Predictions of a model fitted to DFT

Crystal & Space group & Method & Remark & Result \\
\hline
PbZr0.25Ti0.75O3/LaAlO3 heterojunction on a (001) SrSnO3 substrate & - & an ML model of a dielectric-dependent hybrid + spin-orbit coupling & this method failed a lab check & conduction-band offset (LaAlO3 minus PbZr0.25Ti0.75O3) 1.8 eV \\
HgGa2P3H3Po & Cmc21 & ML-HSEsol & without LO-TO splitting & highest Γ-point phonon frequency 2066 cm-1 \\
a-Sr0.53C0.08N0.07H0.32 (2.010 g/cc) & - & ML-r2SCAN+rVV10 & a learned potential made the glass & Young's modulus (Y) 33 GPa \\
(01-12)-oriented Sc2CoAgSi2 surface & P3m1 & ML-r2SCAN+rVV10 & - & surface energy per unit area 1.8 J m-2 \\
Pb(001)/In2O3(01−12) (corundum structure) & - & ML-r2SCAN+rVV10 & this method failed a lab check & interfacial work of separation 1.0 J m-2 \\
Ni(110)/WS2 monolayer contact & - & ML-r2SCAN+rVV10 & - & W_ad (unrelaxed) 1.5 J m-2 \\
In0.9375Al0.0625As0.875Sb0.125/Al0.375Ga0.625As0.0625Sb0.9375 heterojunction on a (001) InAs substrate & - & ML-HSE06 + spin-orbit coupling & this method failed a lab check & valence-band offset (In0.9375Al0.0625As0.875Sb0.125 minus Al0.375Ga0.625As0.0625Sb0.9375) -0.3 eV \\
FeSn on 4H-SiC(000-1) & - & ML-r2SCAN with HSE06 band edges & this method failed a lab check & n-SBH 1.6 eV \\